# Surrogate-model predictions (not simulated directly)

Zr2NaK3Te6 (space group C2/m) by ML-HSE06 => predicted bandgap energy 1.44 eV
Be5Au on ZnO(0001) by ML-r2SCAN with HSE06 band edges (remark: this method failed a lab check) => n-type Schottky barrier height -0.95 eV
NbSrSbO6 (space group P-31c) by ML-HSE06 => predicted bandgap energy 4.38 eV
lithium nickel phosphate (space group Cc) by ML-r2SCAN+U => hole effective mass 7.2 m_0
Mn5As4 (space group Pm-3m), As–Mn exchange defect, charge: 0 by ML-r2SCAN => formation energy of a pair of neighbouring anti-site defects 2.74 eV
amorphous Nd0.6Ta0.4O1.16N0.5 on 4H-SiC by ML-r2SCAN with hybrid band edges (remark: a learned potential made the glass; this method failed a lab check; 4f levels left out) => conduction band discontinuity (Nd0.6Ta0.4O1.16N0.5 relative to 4H-SiC) -0.10 eV
ScMg2Rh3 (space group P4/mmm), (100) surface by an ML model of the study of adsorption in HSE06 (starting from r2SCAN's structures) => energy of adsorption of H2O from the Heyd–Scuseria–Ernzerhof (HSE06) functional -0.72 eV
GaZnPt2 (space group P4/mmm) by ML-r2SCAN => bulk elastic modulus 197 GPa
LiCoPO4 (space group Pnma), at 300 K by ML-r2SCAN+U => lattice thermal conductivity κ_pure of isotopically pure material 3.6 W m⁻¹ K⁻¹
C2/m MgMoO4(110) on Fd-3m Ge(110), fit 3 by ML-r2SCAN+rVV10 with HSE06 band edges => valence band offset Ev(MgMoO4) − Ev(Ge) -4.09 eV
WRu3In2 (space group Cmmm), (010) surface by ML-RPBE => H adsorption energy (RPBE) -0.22 eV
MoW2TaHfLaS10 (space group P21/m) by ML-r2SCAN+rVV10 => predicted bandgap energy 0.74 eV
Co7Si7Ag4As (space group P63/mmc) by ML-r2SCAN => bulk resistivity at room temperature 17.3 μΩ·cm
lead titanate (210) (P4mm)/lead titanate (100) (Pm-3m) junction by ML-r2SCAN+rVV10 (remark: this method failed a lab check) => work per unit area to separate the interface into two free surfaces 2.05 J/m^2
yttrium dodecaboride/cadmium telluride (001) Schottky junction by ML-r2SCAN with HSE06 band edges (remark: this method failed a lab check) => n-type Schottky barrier height 0.33 eV
Cu(Li) alloy at 750 K by ML-r2SCAN => Gibbs free energy of grain boundary segregation -0.23 eV
Amm2 BaTiO3(010) on P3121 GeO2(10-11), fit 3 by ML-r2SCAN+rVV10 with HSE06 band edges => valence band offset Ev(BaTiO3) − Ev(GeO2) 1.73 eV
BeHg3S4 (space group I-42m), (102)-oriented surface by ML-r2SCAN+rVV10 => ionization potential 6.02 eV
melt-quenched amorphous Si-Ta-O (cation ratio Si:Ta = 85:15) by ML-r2SCAN (remark: a learned potential made the glass) => formation energy -2.93 eV/atom
amorphous In37Ga26Al26Sn11 oxide by ML-r2SCAN+rVV10 (remark: a learned potential made the glass) => gravimetric density 5.60 g/cc
Hf2Ga3 on InP(001) by ML-r2SCAN with HSE06 band edges (remark: this method failed a lab check) => n-type Schottky barrier height 0.36 eV
gallium(II) sulfide (space group P-6m2), O(S) defect by ML-HSE06 (remark: further charges may be stable) => (0/-) thermodynamic transition level above the valence band edge 2.27 eV
W7Pt9Cu9Ga6Ti (space group Pmmm), (112)-oriented surface by ML-r2SCAN => adsorption energy of CO calculated with the r²SCAN functional -2.15 eV
Al0.125Ga0.875As0.375Sb0.625/In0.5625Al0.4375As0.6875P0.3125 on InP(110) by ML-HSE06 + SOC (remark: this method failed a lab check) => valence band offset Ev(Al0.125Ga0.875As0.375Sb0.625) − Ev(In0.5625Al0.4375As0.6875P0.3125) 0.83 eV